Neural-network predictions for possibly hypothetical materials (not calculations).

[ML-r²SCAN] amorphous La44Zr41Al15 oxide (remark: a learned potential made the glass): static dielectric constant = 22.5
[ML-r²SCAN] amorphous Si91Zr9 oxynitride with 18% N (remark: a learned potential made the glass): static dielectric constant = 5.36
[ML-r²SCAN] amorphous Si0.76Ti0.13Ba0.11O1.89 (remark: a learned potential made the glass): static dielectric constant = 6.14
[ML-r²SCAN] amorphous Y46Ba32Ti22 oxide (remark: a learned potential made the glass): static dielectric constant = 16.9
[ML-r²SCAN] amorphous Zr69Mo14Si10Mg7 oxide (remark: a learned potential made the glass): static dielectric constant = 19.2
[ML-r²SCAN] amorphous Ge43Sb22Se35 (remark: a learned potential made the glass): static dielectric constant = 25.4
[ML-r²SCAN] amorphous Si0.75Al0.13B0.09Zr0.03O1.89 (remark: a learned potential made the glass): static dielectric constant = 4.23
[ML-r²SCAN] amorphous La0.74Zn0.26OxNy (N/(N+O) = 0.28) (remark: a learned potential made the glass): static dielectric constant = 25.9
[ML-r²SCAN] amorphous Si0.74Al0.16Sr0.1O1.82 (remark: a learned potential made the glass): static dielectric constant = 5.27
[ML-r²SCAN] amorphous S18Se71Sn11 (remark: a learned potential made the glass): static dielectric constant = 8.4
[ML-r²SCAN] amorphous Si0.62P0.2Zn0.11La0.07O1.955 (remark: a learned potential made the glass): static dielectric constant = 5.46
[ML-r²SCAN] amorphous Zr0.69Bi0.16Nb0.15O1.995 (remark: a learned potential made the glass): static dielectric constant = 24.9
[ML-r²SCAN] amorphous Al8Ge23Sb32Se37 (remark: a learned potential made the glass): static dielectric constant = 24.4
[ML-r²SCAN] amorphous Ta30Te70 (remark: a learned potential made the glass): static dielectric constant = 21.7
[ML-r²SCAN] amorphous Bi0.35Ta0.35Pb0.2Ba0.1O1.7 (remark: a learned potential made the glass): static dielectric constant = 22.0
[ML-r²SCAN] amorphous Ca42Si36Ni22 oxide (remark: a learned potential made the glass): static dielectric constant = 9.6